ML-r2SCAN gives Lu4TiGe2O12 (space group Pmmn) a Tr(κ_L)/3 of the isotopically pure material at 300 K (BTE, r2SCAN functional) of 10 W/m·K.